Approximate values from a learned model for possibly hypothetical materials (not calculations)

Task: estimate the ML-r2SCAN+rVV10 result for a film of hexagonal WC(10-10) on tetragonal LaOCl(001) (remark: this method failed a lab check).
Answer: work of separation 0.3 J/m²

Q: What does ML-r2SCAN+rVV10 give for a film of tetragonal TiAl(001) on orthorhombic CuSbS₂(001) (remark: this method failed a lab check)?
A: The work of separation is 3.8 J/m².

Q: What does ML-r2SCAN+rVV10 give for a film of tetragonal InGaP₂(112) [zincblende (110)] on tetragonal Ag₂BaGeS₄(001) (remark: this method failed a lab check)?
A: The work of separation is 0.6 J/m².

Task: estimate the ML-r2SCAN+rVV10 result for a film of cubic NaBr(100) on orthorhombic Cu₂CdSiS₄(110) (remark: this method failed a lab check).
Answer: work of separation 0.3 J/m²

Q: What does ML-r2SCAN+rVV10 give for a film of hexagonal Zr(10-11) on orthorhombic Ag₂BaSnSe₄(100) (remark: this method failed a lab check)?
A: The work of separation is 2.5 J/m².

Q: What does ML-r2SCAN+rVV10 give for C2/m Hf2Te(001) on Fm-3m Co2MnSi(110) (remark: this method failed a lab check)?
A: The work of separation is 2.1 J/m².

Task: estimate the ML-r2SCAN+rVV10 result for Fm-3m HfB12(100) on I41/amd TiO2(112) (remark: this method failed a lab check).
Answer: work of separation 1.9 J/m²

Task: estimate the ML-r2SCAN+rVV10 result for a film of trigonal Ta₂N(0001) on cubic VFeSb(110) (remark: this method failed a lab check).
Answer: work of separation 4.6 J/m²

Q: What does ML-r2SCAN+rVV10 give for a film of cubic Au(111) on cubic BP(111)B, coincidence cell 2 (remark: this method failed a lab check)?
A: The work of separation is 2.0 J/m².

Task: estimate the ML-r2SCAN+rVV10 result for Fm-3m LiF(100) on P-3m1 Ta2C(0001), fit 2 (remark: this method failed a lab check).
Answer: work of separation 0.7 J/m²

Q: What does ML-r2SCAN+rVV10 give for a film of hexagonal NbN(10-10) on cubic Y₃Al₅O₁₂(110) (remark: this method failed a lab check)?
A: The work of separation is 1.4 J/m².

Task: estimate the ML-r2SCAN+rVV10 result for a film of cubic BN(100) on hexagonal GaN(10-10) (remark: this method failed a lab check).
Answer: work of separation 2.5 J/m²

Q: What does ML-r2SCAN+rVV10 give for a film of cubic BaTe(100) on cubic Rb₂SnCl₆(100) (remark: this method failed a lab check)?
A: The work of separation is 0.2 J/m².

Task: estimate the ML-r2SCAN+rVV10 result for a film of cubic FeCo(110) on tetragonal Cu₂ZnSnS₄(001), coincidence cell 2 (remark: this method failed a lab check).
Answer: work of separation 2.2 J/m²

Task: estimate the ML-r2SCAN+rVV10 result for P4/nmm BaZrN2(001) on Pm-3m BaZrO3(100) (remark: this method failed a lab check).
Answer: work of separation 3.0 J/m²

Q: What does ML-r2SCAN+rVV10 give for a film of tetragonal Ta₃B₂(100) on trigonal La₂O₃(0001) (remark: this method failed a lab check)?
A: The work of separation is 2.2 J/m².

Q: What does ML-r2SCAN+rVV10 give for a film of cubic LiTl(110) on cubic Cr(110) (remark: this method failed a lab check)?
A: The work of separation is 2.4 J/m².

Q: What does ML-r2SCAN+rVV10 give for a film of monoclinic Cu₂GeS₃(010) on rhombohedral Bi₂Se₃(0001) (remark: this method failed a lab check)?
A: The work of separation is 0.3 J/m².

Q: What does ML-r2SCAN+rVV10 give for a film of rhombohedral SrSn₂As₂(0001) on trigonal PtSe₂(0001) (remark: this method failed a lab check)?
A: The work of separation is 0.4 J/m².

Task: estimate the ML-r2SCAN+rVV10 result for a film of cubic ZnTe(110) on monoclinic AlGa₃N₄(010) [wurtzite (11-20)] (remark: this method failed a lab check).
Answer: work of separation 0.6 J/m²

Task: estimate the ML-r2SCAN+rVV10 result for a film of hexagonal MoTe₂(0001) on tetragonal AlInP₂(100) [zincblende (110)] (remark: this method failed a lab check).
Answer: work of separation 0.3 J/m²

Task: estimate the ML-r2SCAN+rVV10 result for Pnnm CuSe2(101) on Im-3m Mo(110) (remark: this method failed a lab check).
Answer: work of separation 3.4 J/m²

Q: What does ML-r2SCAN+rVV10 give for a film of cubic Cs₂PtCl₆(111) on cubic TaC(100) (remark: this method failed a lab check)?
A: The work of separation is 0.6 J/m².

Q: What does ML-r2SCAN+rVV10 give for a film of hexagonal Ti₂InN(0001) on tetragonal CuGaS₂(110) (remark: this method failed a lab check)?
A: The work of separation is 3.0 J/m².

Task: estimate the ML-r2SCAN+rVV10 result for a film of cubic ZrO₂(111) on cubic LiF(100) (remark: this method failed a lab check).
Answer: work of separation 0.5 J/m²

Q: What does ML-r2SCAN+rVV10 give for a film of hexagonal Ti₃Al(10-10) on tetragonal NbIr(101) (remark: this method failed a lab check)?
A: The work of separation is 4.6 J/m².

Q: What does ML-r2SCAN+rVV10 give for a film of orthorhombic TiGe₂(111) on tetragonal Pr₂O₂Te(103) (remark: this method failed a lab check)?
A: The work of separation is 0.8 J/m².

Q: What does ML-r2SCAN+rVV10 give for a film of tetragonal ZrSiSe(001) on tetragonal CuGaSe₂(110) (remark: this method failed a lab check)?
A: The work of separation is 0.3 J/m².

Q: What does ML-r2SCAN+rVV10 give for Pmc21 AlInN2(010) [wurtzite (10-10)] on P4/nmm BiOF(001) (remark: this method failed a lab check)?
A: The work of separation is 1.0 J/m².

Task: estimate the ML-r2SCAN+rVV10 result for a film of trigonal ZrTe₂(0001) on rhombohedral Ga₂O₃(01-12), coincidence cell 2 (remark: this method failed a lab check).
Answer: work of separation 0.4 J/m²

Q: What does ML-r2SCAN+rVV10 give for Pm-3n V3Sn(111) on F-43m TaRuSb(110) (remark: this method failed a lab check)?
A: The work of separation is 4.1 J/m².

Q: What does ML-r2SCAN+rVV10 give for a film of cubic Co₂FeGa(100) on tetragonal Mo₂N(100) (remark: this method failed a lab check)?
A: The work of separation is 5.0 J/m².